Please note that all values here are machine-learned estimates of the indicated method's results, not actual calculations or measurements. Some random noise has been added.

ML-HSE06 predicts the binding energy (neutral pair relative to its separate neutral parts, positive if bound) for the O vacancy next to Nb substituting for Mg in MgO to be about 2.2 eV.
The ML-r2SCAN functional places the interfacial segregation energy for the Ni/SiGe(110) interface with one Hf atom in an interstitial position (remark: an idealized interface) at about -3.3 eV.
Estimated pairing energy (isolated neutral defects minus neutral pair, positive if bound) for a defect pair in SiGe, ordered as zinc blende (the real alloy is random) with one S atom in an interstitial position next to an extra Ni atom between lattice sites (ML-HSE06): 1.1 eV.
Within ML-HSE06, the neutral-state binding energy for Sb occupying one O site and F occupying one O site on neighbouring sites in hexagonal La2O3 comes to 2.9 eV.
Within ML-HSE06, the pairing energy (isolated neutral defects minus neutral pair, positive if bound) for a pair of adjacent defects in silicon comprising interstitial F and substitutional F on the Si site comes to 2.6 eV.
For SiGe, ordered as zinc blende (the real alloy is random) with the Fe_i defect sitting right next to the Zr_Ge substitutional defect (remark: all defects neutral), the binding energy at the ML-HSE06 level of theory is 1.8 eV.
Applied to a layer of Mo(110) on a substrate of Mo-ended SrMoO3(001) (cubic perovskite structure) with an amount of F equivalent to 1.00 ML sandwiched between them (remark: not checked against measurements), ML-r2SCAN gives the relaxed separation energy per unit area as 1.0 J/m2.
We report the ML-r2SCAN+rVV10 film-substrate work of separation (including relaxation, with the impurity remaining on the surface where it is more stable) for the Pd(111)/S-ended 211 MAX-type Ti2SC(0001) boundary decorated with an amount of F equivalent to 0.56 ML (remark: this method has passed no lab check, and failed one on pairs that react) as 0.6 J/m².
We consider a complex of In occupying one Si site and the Se_Ge substitutional defect at nearest-neighbour separation in SiGe (F-43m), for which the ML-HSE06 binding energy (cost of moving the two defects far apart, all species neutral) is 1.5 eV.
Question: For Ta at an interstitial site held at a cluster of four Te substituted next to a vacancy in Ge (Fd-3m) (remark: all defects neutral), what is the binding energy of the added interstitial in ML-HSE06? Answer: 1.4 eV.
In this work, the interstitial detachment energy (cost of moving the added interstitial far from the cluster, all species neutral) for the defect in germanium made by adding Na at an interstitial site to a complex of one vacancy and four P on adjoining lattice sites at the ML-HSE06 level is 2.6 eV.
According to ML-HSE06, the defect-defect binding energy for a defect pair in Ga2O3 (C2/m) with the Pd-on-Ga substitution next to an extra W atom between lattice sites (remark: all defects neutral) equals 4.29 eV.
If you need the relaxed work of separation (impurity left on the energetically preferred surface) for In(101)/ZrC(001) (rock salt structure) with 1.08 ML of O between film and substrate (remark: this method has passed no lab check, and failed one on pairs that react), ML-r2SCAN+rVV10 gives 1.3 J/m2.
In ML-r2SCAN, the segregation energy associated with interstitial Ta at the boundary between Si(111) and a film of Cd (hcp) (remark: an idealized interface) is -1.2 eV.
